Within ML-r2SCAN+rVV10, Te16H15NO2S (space group P-1) is found to have an effective mass of holes of 1.25 mₑ.